compound  symmetry  method  bulk modulus B [GPa]
Ge10H14Cl2NiN2O2  P-1  ML-r²SCAN+rVV10  15.1
monoclinic KMoO(P₂O₇)  No. 14  ML-r²SCAN+U  34.0
rhombohedral La₃Mg₃Sc₄Cu₂Rh  No. 148  ML-r²SCAN  50.8
triclinic Zr₂AlCu₂Ag₃S₈  No. 2  ML-r²SCAN  65
triclinic K₂NaSrCaLa₃Mn₄O₁₆  No. 2  ML-r²SCAN  126
tetragonal LaPtAlAs₂  No. 107  ML-r²SCAN  98
cubic Y₁₀Mn₁₃C₁₈  No. 217  ML-r²SCAN  140
orthorhombic silicon diarsenide  No. 55  ML-r²SCAN+rVV10  27.8